{"formula": "Al6Ba2O16SiSnSr", "sg": "P-1", "xc": "ML-HSE06", "estimated band-gap energy [eV]": 5.74}
{"formula": "amorphous HfN0.19O1.71 gate dielectric on 1L molybdenum disulfide", "xc": "ML-r2SCAN with hybrid band edges", "remark": "a learned potential made the glass; this method failed a lab check", "electron injection barrier [eV]": 2.22}
{"formula": "a-Si0.44Al0.31Sn0.15Zn0.1O1.75", "xc": "ML-r²SCAN", "remark": "a learned potential made the glass", "total dielectric constant (electronic + ionic)": 7.09}
{"formula": "Ag2CuF6Ni", "sg": "R3", "xc": "ML-r2SCAN+U", "estimated band-gap energy [eV]": 1.40}